Estimates for ideal, clean interfaces

{"compound": "body-centered tetragonal In(110)/rhombohedral BaSnF₆(10-10) stack", "method": "ML-predicted r2SCAN+rVV10", "remark": "this method failed a lab check: work of separation", "W_sep [J/m^2]": 0.2}